Estimates, from a fitted model

# ML-estimated energy gap [eV]; ML-estimated Vickers hardness [HV]
AsH₈N₄Cl | 4.90 83
barium scandium selenide BaSc₂Se₄ | 1.74 300
thallium gallium selenide TlGa₅Se₈ | 2.37 295
Cs₃Ta₂AsO₁₁ | 4.18 378
Li3Sb0.95P0.05 | 1.51 257
TlAs3PbSe6 | 1.09 76
zinc calcium aluminum sulfide Zn₀.₀₆Ca₀.₉₄Al₂S₄ (Fddd, #70) | 4.67 296
vanadium cobalt oxide V₈Co₇O₂₈ | 1.75 664
Mg₃STe₂ (Immm, #71) | 3.31 143
ZnGaBTe₄ | 1.64 343
EuO₄Ta | 4.40 926
cesium zirconium bismuth sulfide CsZrBiS₄ | 1.52 150
Pb₀.₄₃Si₀.₅₇S₀.₉₂ | 1.69 149
AlGd2Se2BrI4 | 2.70 133
Sr1.27Eu0.73GeSe4 | 2.04 211
SrAg2SnSe4 | 1.23 130
KSrPSe4 | 2.76 135
Li₄As₁.₉₄B₀.₀₆O₇ | 5.71 371
cobalt oxide Co₄O₅ | 1.82 1187
Rb6Cd0.2Zn0.8Te4 | 2.60 68
Cd₀.₂In₂.₄Ag₀.₃₇₆Na₀.₀₂₄Te₄ | 0.70 144
LaAg3Ga2Te3Se3 | 1.21 173
Ag₂GaIn₀.₇Al₀.₃Se₄ | 1.70 195
SrMn2O3 | 3.43 580
Tl₆Cu₀.₂Ca₀.₈Te₂O₁₀ | 2.33 260
rubidium potassium europium chloride Rb₂KEuCl₆ | 3.00 92
Na₆Mo₆Se₂O₂₅ (C2, #5) | 3.63 271
CaZnGe1.9Si0.1O6 | 4.75 705
BaAg₀.₈Cu₁.₂GeS₄ | 2.48 312
Y0.76Sb1.24Se2.73Te0.27 | 0.75 131
CaMg₂As₁.₉₆P₀.₀₄ | 1.71 428
Tm₀.₀₉₅Tb₀.₀₀₅Ag₀.₂₄₂Y₁.₆₅₈S₃ | 2.33 367